Estimates for ideal, clean interfaces

Compound; Method; Remark; Separation work [J/m2]
HfIr3 (111)/NiAs (10-10); ML-estimated r2SCAN+rVV10; -; 3.25
Fd-3m LaRu2(100) on R-3m Ba2NF(10-14); ML-estimated r2SCAN+rVV10; this method failed a lab check: work of separation; 1.77
Ta (110)/LaMg2 (100); ML-estimated r2SCAN+rVV10; -; 2.54
I4/mmm Y2BiO2(001) on C2/m CoGe(100); ML-estimated r2SCAN+rVV10; -; 2.99
hexagonal MoS2 (0001)/Bi2O2Se (101); ML-estimated r2SCAN+rVV10; -; 0.35
TiAl (001)/Ba2PbO4 (110); ML-estimated r2SCAN+rVV10; this method failed a lab check: work of separation; 4.76
SrS (100)/Ba2BiSbO6 (01-12); ML-estimated r2SCAN+rVV10; -; 0.72
Fd-3m PrPt2(111) on R-3 La4Ti3O12(01-12); ML-estimated r2SCAN+rVV10; this method failed a lab check: work of separation; 2.34
Os (0001)/Ta (100); ML-estimated r2SCAN+rVV10; -; 5.48
Pt (111)/Xe (100); ML-estimated r2SCAN+rVV10; this method failed a lab check: work of separation; 0.3
P6/mmm SrPd5(10-10) on P4/mbm Ta3B2(111); ML-estimated r2SCAN+rVV10; -; 4.78
Pd3B (001)/YNiSb (110); ML-estimated r2SCAN+rVV10; this method failed a lab check: work of separation; 2.62
Rb2HgO2 (101)/ThCu2P2 (10-11); ML-estimated r2SCAN+rVV10; -; 1.53
Co2FeAl (110)/Hf3Ge (110); ML-estimated r2SCAN+rVV10; -; 4.09
Pt (100)/Ir3Si (001); ML-estimated r2SCAN+rVV10; -; 4.86
FeRh (110)/BaSnO3 (110); ML-estimated r2SCAN+rVV10; this method failed a lab check: work of separation; 2.32
AuSn4 (010)/Mo2GaC (0001); ML-estimated r2SCAN+rVV10; -; 3.22
RuO2 (100)/SmRh (100); ML-estimated r2SCAN+rVV10; -; 4.54
Im-3m V(110) on Pnma Sr3SiO(100); ML-estimated r2SCAN+rVV10; this method failed a lab check: work of separation; 1.51
Al (110)/Ca (111); ML-estimated r2SCAN+rVV10; -; 1.66
Pb (111)/Pm (0001); ML-estimated r2SCAN+rVV10; -; 1.81
LiPb (01-12)/TiN (100); ML-estimated r2SCAN+rVV10; -; 0.9
Pm-3m LuMg(100) on R-3c Ti2O3(0001); ML-estimated r2SCAN+rVV10; -; 2.52
P63/mmc Ti2GaN(0001) on I4/mmm Sr2ZnN2(001); ML-estimated r2SCAN+rVV10; this method failed a lab check: work of separation; 0.93
Nb (111)/AlB2-type YSi2 (11-20); ML-estimated r2SCAN+rVV10; -; 3.11
ScSi (111)/Ag2ZnSnS4 (103); ML-estimated r2SCAN+rVV10; this method failed a lab check: work of separation; 1.73
Fm-3m Al(110) on Cmc21 WP2(111); ML-estimated r2SCAN+rVV10; -; 2.28
P42/m La2Pd2O5(110) on Fd-3m MgAl2O4(111); ML-estimated r2SCAN+rVV10; -; 2.9
NbAu2 (11-20)/BaTe (100); ML-estimated r2SCAN+rVV10; this method failed a lab check: work of separation; 1.15
TaB2 (0001)/TbMg (100); ML-estimated r2SCAN+rVV10; -; 3.91
P4/nmm BaHfN2(001) on F-43m AlAs(110); ML-estimated r2SCAN+rVV10; -; 0.58
CrO2 (101)/Ni3B (010); ML-estimated r2SCAN+rVV10; -; 3.36